Surrogate-model predictions

Task: estimate the estimated HSE06 result for diffusing Mg interstitials carrying total charge +2 in zinc-blende ZnTe.
Answer: kinetic barrier to long-range diffusion 0.75 eV

Q: What does ML-predicted r2SCAN give for vacancy-assisted Ni on Co sites (with V_Co) in hcp Co?
A: The migration enthalpy is 0.81 eV.

Q: What does surrogate r2SCAN give for the -4 state of Sn-site Ge with an adjacent Sn vacancy in SnO2 (rutile)?
A: The activation energy for migration is 2.58 eV.

Task: estimate the surrogate r2SCAN result for the 0 state of Mn atom at an interstitial site in Cu2O (cuprite).
Answer: migration barrier 0.52 eV